crystal  space group  functional  estimated band gap [eV]
cubic Ta₃Cd₂N  P4₁32, No. 213  ML-DFT (r2SCAN)  0.00